crystal; space group; case; method; remark; result
Au solute in Al at 500 K; -; -; ML-r²SCAN; -; grain boundary segregation free energy -0.45 eV
Mn4N3(10-1) slab; C2/c; -; ML-GGA-PBEsol; -; surface formation energy 1.49 J/m2
CaZnSi2P4; I-4; -; ML-HSE; -; estimated band gap 1.58 eV
TaZr2C2; Cmmm; (110) surface; ML-r²SCAN; -; vacuum work function 3.53 eV
RaCoO2Cl; Cmcm; -; ML-r²SCAN+U; -; hole mass 6.5 m_0
CuZn(110) coating on YTaO4(010) (M′-fergusonite structure); -; -; ML-r²SCAN+rVV10; this method failed a lab check; interface separation energy 0.53 J/m2
crystalline Nb3AlN4 on top of amorphous Al2O3, with 4.5 interfacial O atoms per nm²; -; -; ML-r²SCAN; a learned potential made the glass; rigid work of separation 4.29 J/m2
MnNbO4(10-1) slab; P-1; -; ML-r²SCAN; -; surface formation energy 0.85 J/m2
LaSc0.5Y0.5O3/K0.5Ag0.5TaO3 on K0.5Na0.5NbO3(001); -; -; an ML model of a dielectric-dependent hybrid+SOC; this method failed a lab check; valence band offset ΔEv (positive if lower in the second layer) -0.22 eV
a-(SnO2)0.52(ZnO)0.25(MgO)0.16(ZrO2)0.07; -; -; ML-r²SCAN+rVV10; a learned potential made the glass; E_form -2.02 eV atom⁻¹
Na2Se; Fm-3m; Mg-on-Na substitution (Mg_Na), in the growth environment that most promotes this defect; ML-r²SCAN+rVV10 with HSE06 band edges; further charges may be stable; defect formation energy E^f for a mid-gap Fermi level -0.58 eV
Gd2GeAt2; P-3m1; temperature: 300; ML-r²SCAN+rVV10; -; directionally averaged lattice thermal conductivity κl at 300 K for a monoisotopic composition (Peierls–Boltzmann equation, r2SCAN) 3.7 W/mK
Fr(NAt3)2NAt2; C222_1; -; ML-r²SCAN+rVV10; -; hole mass 1.23 m_0
a-(ZrO2)0.49(GeO2)0.42(ZnO)0.09; -; -; ML-r²SCAN+rVV10; a learned potential made the glass; E_form -2.69 eV atom⁻¹
CsClO4(100) slab; I4_1/amd; -; ML-r²SCAN; -; ionization potential (IP) 7.63 eV
a-Si0.57Ti0.43O1.405N0.396; -; -; ML-r²SCAN with HSE06's shift; "a learned potential made the glass; this method failed a lab check"; estimated Eg (Tauc) 3.71 eV
YZn2Cr3S8; R-3m; -; ML-HSE; -; estimated band gap 2.12 eV
TiZnAl5As7; Pm; temperature: 300; ML-r²SCAN+rVV10; -; directionally averaged lattice thermal conductivity κl at 300 K for a monoisotopic composition (Peierls–Boltzmann equation, r2SCAN) 20.4 W/mK
LiGeB2O5(OH); Cc; -; ML-r²SCAN+U; -; shear modulus of elasticity 61 GPa
YBi7P24O48; P2_1/m; -; ML-r²SCAN+rVV10; -; hole mass 2.81 m_0
BaHgS2; Pnma; -; ML-r²SCAN+rVV10; -; effective mass of electrons 0.47 m_0
LaSbO4(001) slab; P2_1/c; -; ML-r²SCAN+rVV10; -; ionization potential (IP) 6.03 eV
ZrAl4Ga3Ni2Au15; R-3m; (01-18) surface; ML-r²SCAN; -; vacuum work function 4.65 eV
NbFe4Al8; P-3m1; -; ML-r²SCAN; -; incompressibility 130 GPa